Estimated by a model fitted to DFT

The nearest-neighbour pair of Be on the In sublattice and Hf on the Ga sublattice in crystalline InGaZnO4, with Ga and Zn ordered in rows was studied in estimated HSE06, where its binding energy for all-neutral constituents equals 2.76 eV.
A Cu interstitial beside interstitial Co in hexagonal La2O3 was studied in estimated HSE06, where its complex binding energy, Co_i(+2) + Cu_i(+1) → Co_i–Cu_i(+3) equals 0.01 eV.
Within surrogate HSE06, one C atom in place of a host O atom in the first coordination shell of the K_Be substitutional defect in wurtzite BeO (remark: shallow levels aren't counted) is found to have a transition level above valence band (+4/+3) of 0.03 eV.
Substitutional Li on the Co sublattice diffusing with a Co vacancy in hcp Co was studied in estimated r2SCAN, where its migration energy equals 0.86 eV.
P on the Si sublattice and the Cu interstitial on neighbouring sites in 4H-SiC was studied in ML-predicted HSE06, where its energy released by the reaction P_Si(+1) + Cu_i(+1) → P_Si–Cu_i(+2) equals -0.42 eV.
An empty W lattice site and an interstitial Mn atom side by side in 2H-WSe2 (space group P63/mmc) was studied in ML-estimated HSE06, where its energy lowering upon pairing, v_W(-1) + Mn_i(+2) → v_W–Mn_i(+1) equals 2.8 eV.
A complex of S substituting for O and a F_i interstitial in HfO2 (space group Pca21) was studied in ML-HSE06, where its binding energy for S_O(+2) + F_i(-1) → S_O–F_i(+1) equals 1.55 eV.
Ga at a site normally held by Si and a single Si atom replacing N on neighbouring sites in β-Si3N4 was studied in ML-HSE06, where its neutral-state association energy equals 3.96 eV.
Within estimated r2SCAN, substitutional Au on the Ag sublattice diffusing with a Ag vacancy in Ag (space group Fm-3m) (fcc) is found to have a rate-limiting migration barrier of 0.69 eV.
Ni_Ga with a neighbouring V_Ga with charge +1 in GaSb (space group F-43m) (zinc-blende) was studied in estimated r2SCAN, where its energy barrier for diffusion (excluding formation) equals 1.37 eV.
Within ML-HSE06, B on Al's site next to interstitial O in wurtzite AlN (space group P63mc) is found to have a binding energy for B_Al(0) + O_i(0) → B_Al–O_i(0) of 0.98 eV.
Within ML-HSE06, the V_Si-H_i pair in α-quartz SiO2 (space group P3221) (remark: shallow levels aren't counted) is found to have a transition level for +1/0 relative to the VBM of 2.2 eV.
The 1NN complex of a vacant Ga site with a single Ni interstitial in wurtzite GaN (space group P63mc) was studied in estimated HSE06, where its fixed-charge binding energy for v_Ga(0) + Ni_i(+1) → v_Ga–Ni_i(+1) equals 2.88 eV.
Cu in interstitial configuration [+1] in HfZrO4 (ordered ferroelectric) was studied in ML-estimated HSE06, where its migration barrier equals 1.22 eV.
A complex of silicon replacing an oxygen atom and a lithium interstitial in ceria (CeO2) (space group Fm-3m) was studied in estimated HSE06 (remark: shallow levels aren't counted), where its ε(+3/+1) referenced to the valence band edge equals 2.13 eV.
A complex of Nb replacing a Ge atom and a Li_i interstitial in alpha-quartz GeO2 was studied in ML-estimated HSE06 (remark: shallow levels aren't counted), where its 0/-1 ionization level above the VBM equals 5.3 eV.
As_i in charge state +3 in Si (space group Fd-3m) (diamond-cubic) was studied in ML-predicted r2SCAN, where its energy barrier for diffusion (excluding formation) equals 1.31 eV.
Within ML-HSE06, a nearest-neighbor pair of substitutional I on the O sublattice and F at an O site in θ-Al2O3 (remark: shallow levels aren't counted) is found to have a position of the 0/-2 level above the VBM of 6.5 eV.
Within estimated HSE06, the B_Si-Hf_Si complex in orthorhombic Si2N2O is found to have a binding energy (positive if they attract) (B_Si(-1) + Hf_Si(0) → B_Si–Hf_Si(-1)) of 0.38 eV.
Within surrogate HSE06, Ba at a B site paired with substitutional Ge on the B sublattice in bulk hexagonal BN is found to have a charge-conserving binding energy for Ba_B(-1) + Ge_B(0) → Ba_B–Ge_B(-1) of 0.59 eV.
Within estimated HSE06, the first-neighbour pair formed by one Ba atom in place of a host Mo atom and one Co atom in an interstitial position in bulk 2H-MoS2 is found to have a pair binding energy at total charge 0 of 0.76 eV.
Within ML-HSE06, interstitial Be next to interstitial Be in monoclinic ZrO2 is found to have a Fermi-level-dependent binding energy at mid-gap of -0.53 eV.
Within surrogate HSE06, Al substituting for Ge next to I replacing a Ge atom in germanium is found to have a binding energy for Al_Ge(-1) + I_Ge(+2) → Al_Ge–I_Ge(+1) of 1.05 eV.
A nearest-neighbor pair of a F atom occupying a P site and As substituting for In in cubic InP (space group F-43m) was studied in ML-estimated HSE06, where its binding energy of the pair in charge state +2 equals 1.52 eV.
B on W's site next to interstitial Cr in bulk 2H-WS2 was studied in ML-HSE06 (remark: shallow levels aren't counted), where its transition level above valence band (0/-1) equals 0.21 eV.
The Hf_Cd-Li_i complex in zinc-blende CdTe (space group F-43m) was studied in ML-HSE06 (remark: shallow levels aren't counted), where its position of the +3/+1 level above the VBM equals 1.12 eV.
Within estimated HSE06, La on the Mg sublattice with an interstitial F atom as its nearest neighbour in rock-salt MgO is found to have a binding energy associated with La_Mg(+1) + F_i(+1) → La_Mg–F_i(+2) of -0.07 eV.
A complex of F replacing an O atom and Fe at a Zn site in wurtzite ZnO was studied in ML-HSE06 (remark: shallow levels aren't counted), where its +2/+1 ionization level above the VBM equals 1.02 eV.
Within ML-predicted r2SCAN, C migration by the vacancy mechanism in TiN (space group Fm-3m) (rock-salt, on Ti's site, paired with a vacancy of Ti) is found to have a rate-limiting migration barrier of 3.35 eV.
Within estimated HSE06, the first-neighbour pair formed by interstitial F and the O_S substitutional defect in zinc-blende ZnS is found to have a binding energy for E_F pinned at the valence band's top of 0.71 eV.
Within ML-estimated HSE06, an empty La lattice site as a nearest neighbour of W occupying one La site in rhombohedral LaAlO3 (remark: shallow levels aren't counted) is found to have a transition level above valence band (0/-1) of 2.99 eV.
Within ML-HSE06, a complex of F at an O site and Zr on the Ti site in anatase TiO2 (space group I41/amd) is found to have a charge-neutral pair binding energy of -0.09 eV.